Surrogate-model predictions

wurtzite GaN, single Mn atom replacing Ga with the Mn-on-Ga substitution as its nearest neighbour / ML-HSE06 (remark: shallow levels aren't counted) / location of ε(-1/-2) above the valence band edge: 2.3 eV
bixbyite In2O3 [Ia-3], Be on the In site paired with Zn at an In site / ML-estimated HSE06 (remark: shallow levels aren't counted) / transition level above valence band (+1/0): 0.89 eV
HfZrO4 [Pc], C at a Zr site paired with Na replacing a Hf atom, an ordered alloy / ML-estimated HSE06 (remark: shallow levels aren't counted) / transition level for 0/-1 relative to the VBM: 1.17 eV
2H-MoS2 [P63/mmc], Re on the Mo site next to an extra, interstitial Cu atom / ML-estimated HSE06 (remark: shallow levels aren't counted) / ε(+2/+1) referenced to the valence band edge: 0.51 eV
zinc-blende GaAs, Ga_As substitutional defect and substitutional Y on the Ga site on neighbouring sites / ML-HSE06 (remark: shallow levels aren't counted) / thermodynamic charge transition level (0/-1) from the valence band: 0.61 eV
cubic Y2O3 [Ia-3], vacancy of Y next to interstitial Li / estimated HSE06 (remark: shallow levels aren't counted) / +1/-2 charge-state transition energy above the VBM: 1.42 eV
baddeleyite (ZrO2), Mo_Zr-Cu_i pair / estimated HSE06 (remark: shallow levels aren't counted) / location of ε(+4/+3) above the valence band edge: 1.79 eV
zinc-blende ZnTe, one Si atom in place of a host Te atom in the first coordination shell of Re substituting for Zn / ML-estimated HSE06 (remark: shallow levels aren't counted) / +1/-1 charge-state transition energy above the VBM: 0.36 eV
cubic diamond (C), pair made of magnesium on a lattice site and a vanadium interstitial defect / ML-estimated hybrid DFT (HSE06) (remark: shallow levels aren't counted) / transition level ε(−/0) measured from the VBM: 3.66 eV
wurtzite ZnO, defect pair of beryllium at the zinc position and vanadium in an interstitial position / surrogate hybrid DFT (HSE06) (remark: shallow levels aren't counted) / transition level above valence band (+2/+1): 1.97 eV
beta-Si3N4, Ba at a site normally held by Si as a nearest neighbour of the Fe_Si substitutional defect / estimated HSE06 (remark: shallow levels aren't counted) / location of ε(-3/-4) above the valence band edge: 4.85 eV
m-HfO2, Zr_Hf-H_i pair / surrogate HSE06 (remark: shallow levels aren't counted) / location of ε(+1/-1) above the valence band edge: 4 eV
h-BN [P63/mmc], one K atom in an interstitial position and a single C atom replacing N side by side / estimated HSE06 (remark: shallow levels aren't counted) / +1/0 level, VBM-referenced: 1.13 eV
c-Si, complex of Pd occupying one Si site and the Sb-on-Si substitution at nearest-neighbour separation / surrogate HSE06 (remark: shallow levels aren't counted) / 0/-1 ionization level above the VBM: 1.01 eV
anatase (TiO2), nearest-neighbour configuration of the Fe_i defect and one H atom in an interstitial position / surrogate HSE06 (remark: shallow levels aren't counted) / +4/+3 ionization level above the VBM: 1.49 eV
wurtzite AlN [P63mc], one Sr atom in place of a host Al atom and Ca occupying one Al site on neighbouring sites / ML-HSE06 (remark: shallow levels aren't counted) / thermodynamic charge transition level (+2/+1) from the valence band: 0.28 eV
4H-SiC, Sb_C substitutional defect and Cl occupying one C site on neighbouring sites / estimated HSE06 (remark: shallow levels aren't counted) / transition level above valence band (0/-1): 3.13 eV